Estimated by a model fitted to DFT

When Fe(110) deposited on RuB$_{2}$(100) is calculated with estimated r²SCAN+rVV10, the work of separation (WoS) is 4.2 J m⁻².

We ran estimated r²SCAN+rVV10 on CoSi$_{2}$(111) deposited on TaO$_{2}$(100) and found that its work of separation (WoS) is 1.3 J m⁻².

When SrTl(111) deposited on CdF$_{2}$(111) is calculated with estimated r²SCAN+rVV10 (remark: this method failed a lab check: work of separation), the work of separation (WoS) is 1.3 J m⁻².

When Ir(110) deposited on Cs(110) is calculated with estimated r²SCAN+rVV10, the work of separation (WoS) is 1.4 J m⁻².

We ran estimated r²SCAN+rVV10 on PtAl(111) deposited on TaAs(001) and found that its work of separation (WoS) is 4.4 J m⁻².

When Pm-3n Nb3Sn(100) on Fm-3m NdSe(100) is calculated with estimated r²SCAN+rVV10, the work of separation (WoS) is 1.8 J m⁻².

When Ti$_{5}$Si$_{3}$(10-10) deposited on ThN(100) is calculated with estimated r²SCAN+rVV10, the work of separation (WoS) is 2.8 J m⁻².

We ran estimated r²SCAN+rVV10 on P63/mmc Ti2InN(0001) on Cmcm VB(010) and found that its work of separation (WoS) is 5.7 J m⁻².